Surrogate-model predictions

- B20 PdGa(100)/cubic Cs2TeBr6(100) junction: surrogate r2SCAN+rVV10 (remark: this method failed a lab check: work of separation) work of separation 0.28 J/m²
- Pb(111) on top of SnO2-ended BaSnO3(001): surrogate r2SCAN+rVV10 (remark: this method failed a lab check: a work of adhesion's change between two substrates) work of separation 0.95 J/m²
- Pnma ZrGe(010) on Cmcm HfSi2(010): surrogate r2SCAN+rVV10 work of separation 3.18 J/m²
- cubic LaSe(100)/orthorhombic CaCl2(010) junction: surrogate r2SCAN+rVV10 (remark: this method failed a lab check: work of separation) work of separation 0.36 J/m²
- Fm-3m Pt(111) on I4/mmm Sr4As2O(101): surrogate r2SCAN+rVV10 (remark: this method failed a lab check: work of separation) work of separation 2.2 J/m²
- trigonal Co2AlSi2(0001)/rhombohedral Sr2NBr(0001) junction: surrogate r2SCAN+rVV10 (remark: this method failed a lab check: work of separation) work of separation 0.28 J/m²
- Sn(100) on top of V2O5(001): surrogate r2SCAN+rVV10 (remark: this method failed a lab check: a work of adhesion's change between two substrates) work of separation 0.65 J/m²
- Pm-3m TmIn3(111) on I-42d CuInS2(101): surrogate r2SCAN+rVV10 (remark: this method failed a lab check: work of separation) work of separation 1.24 J/m²
- hexagonal WS2(0001)/orthorhombic MgSiN2(010) junction: surrogate r2SCAN+rVV10 work of separation 0.35 J/m²
- cubic ZrC(100)/orthorhombic SrCaSi(100) junction: surrogate r2SCAN+rVV10 (remark: this method failed a lab check: work of separation) work of separation 0.98 J/m²
- Pt3Sn(111) on top of SnO2-ended BaSnO3(001): surrogate r2SCAN+rVV10 (remark: this method failed a lab check: a work of adhesion's change between two substrates) work of separation 1.6 J/m²
- tetragonal CoGa3(001)/fcc Ac(100) junction: surrogate r2SCAN+rVV10 work of separation 2.45 J/m²
- Fm-3m Ir(100) on Cmce BaB2Se6(001): surrogate r2SCAN+rVV10 (remark: this method failed a lab check: work of separation) work of separation 1.96 J/m²
- tetragonal Y2BiO2(103)/orthorhombic CrSBr(001) junction: surrogate r2SCAN+rVV10 (remark: this method failed a lab check: work of separation) work of separation 0.4 J/m²
- P4/mmm NbIr(110) on Fm-3m Na2O(111): surrogate r2SCAN+rVV10 (remark: this method failed a lab check: work of separation) work of separation 1.37 J/m²
- cubic Yb(110)/tetragonal Ba4As2O(001) junction: surrogate r2SCAN+rVV10 (remark: this method failed a lab check: work of separation) work of separation 0.98 J/m²